These calculated values have been blurred a little, so none is exact

{"formula": "wurtzite GaN", "sg": "P63mc", "case": "Fe on Ga's site next to Si on Ga's site", "xc": "approximate HSE06", "neutral-state association energy [eV]": 1.07}
{"formula": "monoclinic HfO2", "case": "Sr atom occupying a Hf site paired with a Zr_Hf substitution", "xc": "approximate HSE06", "remark": "the host may rearrange around Sr_Hf(0)", "binding energy (attraction positive) for Sr_Hf(0) + Zr_Hf(0) → Sr_Hf–Zr_Hf(0) [eV]": 0.04}
{"formula": "wurtzite AlN", "case": "complex of an Y_Al substitution and a N interstitial", "xc": "approximate HSE06", "binding energy (positive if they attract) (Y_Al(0) + N_i(+2) → Y_Al–N_i(+2)) [eV]": 0.3}
{"formula": "silicon", "case": "Au_Si substitutional defect adjacent to an interstitial Si atom", "xc": "approximate HSE06", "remark": "Au_Si–Si_i(0) has rearranged away from the named sites", "binding energy with pair and constituents neutral [eV]": 2.45}
{"formula": "diamond (C)", "case": "nearest-neighbor pair of substitutional nitrogen on the carbon sublattice and boron at a carbon site", "xc": "approximate HSE06", "binding energy with pair and constituents neutral [eV]": 5.69}
{"formula": "α-quartz SiO2", "sg": "P3221", "case": "nearest-neighbor pair of tin substituting for silicon and hafnium at a silicon site", "xc": "approximate HSE06", "binding energy for E_F pinned at the valence band's top [eV]": 0}
{"formula": "4H-SiC", "case": "O interstitial and F at an interstitial site on neighbouring sites", "xc": "approximate HSE06", "binding energy (positive if they attract) (F_i(-1) + O_i(0) → F_i–O_i(-1)) [eV]": 1.55}
{"formula": "α-Al2O3", "case": "N_O-N_O complex", "xc": "approximate HSE06", "defect-pair binding energy for N_O(0) + N_O(+1) → N_O–N_O(+1) [eV]": 2.37}